None of the values below was calculated or measured; each is a machine-learned estimate of what the named method would yield. Some random noise has been added.

[ML-estimated DFT (r2SCAN)] The relaxed work of separation for the Sb(0001)/Fe2P-structured Pd2Si(11-21) boundary decorated with 11.3 B atoms per square nanometre (remark: not checked against measurements) is about 0.3 J m-2.
Our ML-estimated DFT (r2SCAN) estimate of the film-substrate work of separation (including relaxation, with the impurity remaining on the surface where it is more stable) for Nb(110) bonded to rock salt-structured HfN(110) with 4.6 P atoms per square nanometre in between (remark: not checked against measurements) is 2.50 J m-2.
With ML-estimated DFT (r2SCAN), the relaxed separation energy per unit area for the Pt(001)/antifluorite-structured Li2O(110) junction incorporating 11.3 H atoms per square nanometre (remark: not checked against measurements) is 1.4 J m-2.
[ML-estimated DFT (r2SCAN)] The film-substrate work of separation (including relaxation, with the impurity remaining on the surface where it is more stable) for an overlayer of Sn(100) on rock salt-structured SrO(110) with an amount of Cr equivalent to 1/2 ML at the buried interface (remark: not checked against measurements) is 1.2 J m-2.
The ML-estimated r2SCAN+rVV10 functional places the film-substrate work of separation (including relaxation, with the impurity remaining on the surface where it is more stable) for Nb(110) on rock salt-structured TiN(110) with 3.4e14 H atoms per square centimetre trapped beneath the film (remark: this method has passed no lab check, and failed one on pairs that react) at 3.7 J m-2.
With the ML-estimated DFT (r2SCAN) functional, the impurity-modified work of separation for an interface holding 4.9 atoms of Ti per square nanometre between Au(111) and fluorite-structured NiSi2(110) (remark: not checked against measurements) works out to 1.9 J m-2.
Next is Co(0001) on N-terminated δ-MoN-structured MoN(11-20) with a sheet density of 7.2e14 B atoms per cm² between them (remark: this method has passed no lab check, and failed one on pairs that react), where ML-estimated r2SCAN+rVV10 puts the relaxed work of adhesion at about 2.15 J m-2.
Property: work of separation after relaxation; system: a layer of TiAl(101) on a substrate of anti-rutile-structured Ti2N(101) with B at 2.6 atoms per nm² sandwiched between them (remark: this method has passed no lab check, and failed one on pairs that react); ML-estimated r2SCAN+rVV10 value: about 3.8 J m-2.
What does ML-estimated DFT (r2SCAN) give for the relaxed separation energy per unit area of Cr(110) on A-type sesquioxide-structured La2O3(0001) with B at a coverage of 0.22 ML between them (remark: not checked against measurements)? 2.0 J m-2.
The ML-estimated r2SCAN+rVV10 prediction for the relaxed work of separation of Cu(111) on MnP-structured NiGe(011) with N at an areal density of 8.4 nm^-2 trapped beneath the film (remark: this method has passed no lab check, and failed one on pairs that react) is 1.75 J m-2.
For Pb(111) bonded to scheelite-structured HfGeO4(112) with Mn at 1.50 monolayer coverage in between (remark: not checked against measurements), ML-estimated DFT (r2SCAN) gives the work of separation as 1.0 J m-2.
Based on ML-estimated r2SCAN+rVV10, the impurity-modified work of separation for the Sr(001)/Ti-terminated Mn5Si3-structured Ti5Si3(0001) boundary decorated with Cr at 10.5 atoms per nm² (remark: this method has passed no lab check, and failed one on pairs that react) is estimated at 1.8 J m-2.
With ML-estimated r2SCAN+rVV10, the interfacial work of separation for the RuAl(110)/aluminium diboride-structured YB2(10-11) interface with S at 3/4 monolayer coverage (remark: this method has passed no lab check, and failed one on pairs that react) is 2.0 J m-2.
Within ML-estimated r2SCAN+rVV10, the relaxed work of separation for the Bi(0001)-on-rock salt-structured VC(001) interface carrying an amount of C equivalent to 1.67 ML (remark: this method has passed no lab check, and failed one on pairs that react) comes to about 0.3 J m-2.
Within the ML-estimated DFT (r2SCAN) approximation, the work of separation for the Au(111)/B-terminated aluminium diboride-structured TiB2(0001) interface with N at an areal density of 3.6 nm^-2 (remark: not checked against measurements) takes the value about 0.82 J m-2.
The predicted relaxed work of separation for Sb(0001)/S-terminated 211 MAX-structured Ti2SC(0001) with C at a coverage of 0.57 ML between film and substrate (remark: this method has passed no lab check, and failed one on pairs that react), using ML-estimated r2SCAN+rVV10, is about 0.47 J m-2.
For the Pd(111)-on-orthorhombic perovskite-structured SrSnO3(001) interface carrying C at an areal density of 5.4 nm^-2 (remark: this method failed a lab check: a work of adhesion's change between two substrates), the ML-estimated r2SCAN+rVV10 relaxed interfacial work of separation is 2.28 J m-2.
